Surrogate-model predictions

## alpha-aluminum(III) oxide (R3̄c, rhombohedral), La substituting for Al paired with a Co interstitial (La_Al–Coᵢ)
ML-predicted HSE06 results
remark: shallow levels aren't counted
transition level above valence band (+1/0): 6.55 eV

## 4H-SiC (P63mc), Lu on Si's site next to interstitial F
ML-HSE06 results
remark: shallow levels aren't counted
transition level above valence band (0/-2): 1.58 eV

## monoclinic hafnium(IV) oxide (P2₁/c, monoclinic), Cu interstitial paired with a Ni interstitial (Cuᵢ–Niᵢ)
ML-HSE06 results
remark: shallow levels aren't counted
transition level above valence band (-1/-2): 5.5 eV

## beta-Si3N4 (P63/m), Li on Si's site next to Zn on Si's site
ML-predicted HSE06 results
remark: shallow levels aren't counted
transition level above valence band (+1/0): 0.26 eV